Neural-network predictions for real and hypothetical materials (not calculations).

formula; functional; remark; static dielectric constant
amorphous Ge44S30B26 oxide; ML-r²SCAN; a learned potential made the glass; 5.50